Surrogate-model predictions

| Crystal | Space group | System | Functional | Complex binding energy, C_As(-1) + Ni_i(+2) → C_As–Ni_i(+1) [eV] |
|---|---|---|---|---|
| zinc-blende GaAs | F-43m | complex of interstitial Ni and the C-on-As substitution at nearest-neighbour separation | estimated HSE06 | 0.75 |